Estimated by a model fitted to DFT

ML-predicted HSE06 predicts that substitutional Ti on the Y site adjacent to substitutional N on the O site in bixbyite Y2O3 has a reaction energy gain for N_O(-1) + Ti_Y(+1) → N_O–Ti_Y(0) of 1 eV.
ML-predicted HSE06 gives Sn on Ga's site next to interstitial Li in monoclinic Ga2O3 a binding energy of the complex formed via Sn_Ga(+1) + Li_i(+1) + 2 e⁻ → Sn_Ga–Li_i(0) of -0.27 eV.
ML-HSE06 gives Cd on the Sr sublattice paired with the Hf-on-Ti substitution at nearest-neighbour distance in tetragonal SrTiO3 a binding energy (positive if they attract) (Fermi level at mid-gap) of -0.06 eV.
estimated HSE06 gives the Mn_Zn-Sb_Zn pair in zinc-blende ZnSe a binding energy of the pair in charge state 0 of 0.54 eV.
surrogate HSE06 gives an extra O atom between lattice sites in the first coordination shell of one Al atom in place of a host Ga atom in zinc-blende GaSb a binding energy (positive if they attract) (between neutral defects) of 0.27 eV.
ML-HSE06 predicts that an extra Ni atom between lattice sites directly beside the Sn_C substitutional defect in C (Fd-3m) has a neutral complex dissociation energy of 0.55 eV.
ML-predicted HSE06 predicts that Ag on Al's site next to La on Al's site in α-Al2O3 (R-3c) has a fixed-charge binding energy for Ag_Al(0) + La_Al(0) → Ag_Al–La_Al(0) of 0.9 eV.
estimated HSE06 gives Ba at a site normally held by Zr immediately neighbouring the Ca_Zr substitutional defect in monoclinic ZrO2 a complex binding energy, Ba_Zr(0) + Ca_Zr(0) → Ba_Zr–Ca_Zr(0) of 1.46 eV.
estimated HSE06 gives K at a Hf site next to Mg on the Hf site in polar orthorhombic HfO2 a E_B (neutral) of 1.86 eV.
surrogate HSE06 predicts that a complex of the F_O substitutional defect and the N interstitial at nearest-neighbour separation in rutile TiO2 has a binding energy for F_O(+1) + N_i(0) → F_O–N_i(+1) of 0.05 eV.
ML-estimated HSE06 predicts that Ag on Mo's site next to interstitial N in molybdenite (MoS2) (P63/mmc) has a binding energy associated with Ag_Mo(-1) + N_i(+1) → Ag_Mo–N_i(0) of 1.13 eV.
surrogate HSE06 predicts that a vacant Zn site paired with an O interstitial in crystalline InGaZnO4, with Ga and Zn ordered in rows has a binding energy (positive if they attract) (v_Zn(-2) + O_i(0) → v_Zn–O_i(-2)) of 0.72 eV.